Machine-learning estimates, not calculations

formula & method & remark & W$_{sep}$ [J/m2] \\
\hline
LaCu$_{2}$(0001) [P6/mmm]/TaTe$_{2}$(20-1) [C2/m] junction & ML-r2SCAN+rVV10 & - & 1.57 \\
P42/mnm MoO2(101) on Pmmn CuTe(001) & ML-r2SCAN+rVV10 & - & 0.6 \\
Co$_{2}$MnSi(110) [Fm-3m]/Ag$_{2}$GeS$_{3}$(100) [Cmc2$_{1}$] junction & ML-r2SCAN+rVV10 & this method failed a lab check: work of separation & 1.61 \\
Fd-3m YPt2(110) on Fm-3m Al(110) & ML-r2SCAN+rVV10 & - & 3.76 \\
Fm-3m LuN(100) on F-43m BP(110) & ML-r2SCAN+rVV10 & - & 0.93 \\
Li$_{2}$Se(110) [Fm-3m]/RbO(011) [Immm] junction & ML-r2SCAN+rVV10 & - & 0.25 \\
NbSi$_{2}$(10-10) [P6$_{2}$22]/TiC(100) [Fm-3m] junction & ML-r2SCAN+rVV10 & - & 2.64 \\
Ta-ended TaN(10−11) (tungsten carbide structure) covered by K(110) & ML-r2SCAN+rVV10 & this method has passed no lab check, and failed one on pairs that react & 0.95 \\
LaSe(100) [Fm-3m]/HfTe$_{3}$(001) [P2$_{1}$/m] junction & ML-r2SCAN+rVV10 & - & 1.47 \\
NdSb(100) [Fm-3m]/As(0001) [R-3m] junction & ML-r2SCAN+rVV10 & - & 0.53 \\
Cmcm LaRh(010) on Fm-3m Cu(110) & ML-r2SCAN+rVV10 & - & 2.29 \\
MoGe$_{2}$(001) [Pnma]/ZrO$_{2}$(101) [P4$_{2}$/nmc] junction & ML-r2SCAN+rVV10 & this method failed a lab check: work of separation & 1.81 \\